These notes report only estimates from a machine-learned model of what the named methods would give, not calculations or measurements. Some random noise has been added.

Going by ML-predicted HSE06, the neutral complex binding energy for the nearest-neighbour pair of substitutional Li on the Zr site and Au at an interstitial site in monoclinic ZrO2 should be 4.0 eV.
Applied to the nearest-neighbour configuration of substitutional As on the O site and one Fe atom in an interstitial position in Si2N2O, ML-predicted HSE06 gives the pair binding energy (energy of the isolated neutral defects minus that of the neutral pair) as 4.6 eV.
System: an extra Fe atom between lattice sites in the interfacial region of RhGe (MnP type)/Si(001) (remark: an idealized interface); functional: ML-predicted r2SCAN; dopant segregation energy (best interface site relative to the semiconductor interior, negative if the interface is preferred): -2.3 eV.
When the Gd3Si5/Ge(110) heterointerface hosting a single S atom replacing Ge (remark: an idealized interface) is treated with ML-predicted r2SCAN, the segregation energy is -4.6 eV.
With exchange and correlation described by ML-predicted HSE06, the binding energy for a complex of a vacant O site and Ag at a site normally held by Zr at nearest-neighbour separation in ZrSiO4 (remark: all defects neutral) is 6.13 eV.
Q: What is the ML-predicted r2SCAN segregation energy for interstitial Li sitting between the ZrW2 film and the Si(111) surface (remark: an idealized interface)? A: about 0.14 eV.
Going by ML-predicted r2SCAN, the dopant segregation energy (positive if the dopant prefers the semiconductor interior to every interface site) for a single Na interstitial in the interfacial region of V3Ir/Ge(001) (remark: an idealized interface) should be -1.5 eV.
[ML-predicted r2SCAN] The work of separation (relaxed separated slabs minus the joined interface, per unit area, with the impurity on its preferred side) for the Ir(111)/ilmenite-type ZnTiO3(0001) boundary decorated with an amount of Ti equivalent to 1/2 ML (remark: not checked against measurements) is 3.3 J/m2.
In this work, the pair binding energy (energy of the isolated neutral defects minus that of the neutral pair) for a single Ta adatom next to As at a site normally held by Se in monolayer WSe2 at the ML-predicted HSE06 level is 1.3 eV.
Here the segregation energy per dopant atom for one Te atom in place of a host Si atom at the boundary between Si(001) and a film of amorphous Zr0.9Al0.1O1.95 (remark: an idealized interface; a learned potential made the glass) is given by ML-predicted r2SCAN as -0.7 eV.
